formula & theory & remark & Φ$_m$,eff [eV] \\
\hline
Ti$_3$Zr/a-HfO$_2$ interface & ML-DFT (r2SCAN) & a learned potential made the glass; this method failed a lab check & 3.55 \\
Ni$_3$Ti/a-SiO$_2$ interface & ML-DFT (r2SCAN) & a learned potential made the glass; this method failed a lab check & 4.19 \\